Machine-learning estimates, not calculations

[estimated r²SCAN+rVV10] Ir(001) on top of MgTiO3(0001) (ilmenite structure) (remark: this method failed a lab check: a work of adhesion's change between two substrates): work of separation W_sep = 1.03 J/m^2
[estimated r²SCAN+rVV10] Nb(110) on a Gd2BiO2(001) substrate: work of separation W_sep = 2.86 J/m^2
[estimated r²SCAN+rVV10] HfSi(001) on an Ag3PS4(010) substrate (remark: this method failed a lab check: work of separation): work of separation W_sep = 1.29 J/m^2
[estimated r²SCAN+rVV10] K(100) on a BeSe(110) substrate (remark: this method failed a lab check: work of separation): work of separation W_sep = 0.57 J/m^2
[estimated r²SCAN+rVV10] NaLuS2(10-14) on an AgCuS(010) substrate: work of separation W_sep = 0.52 J/m^2
[estimated r²SCAN+rVV10] Pm-3n W(110) on Fm-3m NdN(100) (remark: this method failed a lab check: work of separation): work of separation W_sep = 2.57 J/m^2
[estimated r²SCAN+rVV10] BaMg2Sb2(0001) on a TlBr(100) substrate: work of separation W_sep = 0.39 J/m^2
[estimated r²SCAN+rVV10] WC(10-10) on a CuBS2(110) substrate (remark: this method failed a lab check: work of separation): work of separation W_sep = 1.44 J/m^2